Q: What does ML-r²SCAN give for Na2PdO3 (space group C2/m)?
A: The K0 is 109 GPa.

Task: estimate the ML-r²SCAN result for the (001) surface plane of KRb₇Te₄S₂ (space group P4mm).
Answer: valence band maximum below the vacuum level 2.74 eV

Q: What does ML-r2SCAN+rVV10 with HSE06 band edges give for the tetragonal Nb₃Si(100)/cubic BN(110) interface (remark: this method failed a lab check)?
A: The electron injection barrier is 2.88 eV.

Q: What does ML-r²SCAN give for the (112̄0) surface plane of CaZn₄O₅ (space group P3m1)?
A: The valence band maximum below the vacuum level is 5.01 eV.

Q: What does ML-r2SCANh give for Y₃AlS₆ (space group Pnnm) (remark: without LO-TO splitting)?
A: The ω_max(Γ) is 461 cm-1.

Task: estimate the ML-r²SCAN result for the (0001) surface plane of LiCaYF₆ (space group P3̄1c).
Answer: valence band maximum below the vacuum level 9.23 eV

Q: What does ML-r²SCAN give for ZnInGaSiPt₂ (space group P3m1)?
A: The plasma frequency ωp is 6.77 eV.

Q: What does ML-r²SCAN give for the (01-1) surface of K2PbO2 (space group P-1) (from the bulk band edges)?
A: The valence band maximum below the vacuum level is 3.47 eV.

Task: estimate the ML-r2SCAN+rVV10 result for rhombohedral Cs₂O(101̄4)/cubic CoSi₂(111) (remark: this method failed a lab check).
Answer: work of separation 1.06 J m-2

Q: What does ML-r2SCAN+rVV10 give for Pna21 CdP2(100) on P6/mmm LaCu2(10-11) (remark: this method failed a lab check)?
A: The work of separation is 1.63 J m-2.

Q: What does ML-r²SCAN give for the (103) surface of Li2Ta2In2Te3S3 (space group Immm)?
A: The specific surface energy is 0.19 J m-2.

Q: What does ML-HSE06 give for a Sb substitutional on Ge in Be₂Ge₂Ga₃P (space group C2) (remark: further charges may be stable)?
A: The acceptor level (0/-) above Ev is 1.37 eV.

Task: estimate the ML-r²SCAN result for Pa and Fe on each other's sites in Ni2FePaO6 (space group R3) (charge: 0).
Answer: total energy change on exchanging the positions of two nearby atoms 1.17 eV

Task: estimate the ML-r2SCAN+rVV10 result for Ba₃Br₄Cl₂ (space group P1) (at a temperature of 300 K).
Answer: κ_lat without phonon-isotope scattering 0.62 W m-1 K-1

Task: estimate the ML-r²SCAN result for the (110) surface plane of La₃Sn₄Bi (space group I4/mcm).
Answer: specific surface energy 0.72 J m-2

Q: What does ML-r²SCAN give for Hf₈ON₄ (space group P4̄m2) (remark: without LO-TO splitting)?
A: The ω_max(Γ) is 585 cm-1.

Q: What does ML-r2SCAN, quasi-harmonic to first order give for B₂MoPt₄Rh₂ (space group P6₂22)?
A: The r2SCAN-calculated average linear thermal expansivity at T = 300 K is 8.3 ×10⁻⁶ K⁻¹.

Task: estimate the ML-r2SCAN+rVV10 result for P-6m2 WC(10-10) on Fm-3m Ar(100), fit 2 (remark: this method failed a lab check).
Answer: work of separation 0.12 J m-2

Task: estimate the ML-HSE06 result for amorphous Si39U32Ba29 oxynitride with 23% N (remark: a learned potential made the glass).
Answer: predicted E_gap (incl. tail states) 3.48 eV

Q: What does ML-HSE06 + spin-orbit coupling give for GaAs0.5Sb0.5/InAs0.1875P0.8125 on InP(001) (remark: this method failed a lab check)?
A: The valence-band offset (first layer minus the second layer) is 0.68 eV.

Task: estimate the ML-r²SCAN result for Zn in Pd at 400 K.
Answer: ΔG_seg at grain boundaries -0.12 eV

Task: estimate the ML-r²SCAN result for the (101̄0) surface plane of Sr₇SnB₂N₈ (space group P321).
Answer: specific surface energy 0.90 J m-2

Q: What does ML-r²SCAN give for Ge and Ir on each other's sites in Al4Ir7Ge6 (space group Im-3m) (charge: 0)?
A: The total energy change on exchanging the positions of two nearby atoms is 2.34 eV.

Task: estimate the ML-r2SCAN+rVV10 result for Ta₇TeS₁₃ (space group R3).
Answer: modulus of rigidity 29.3 GPa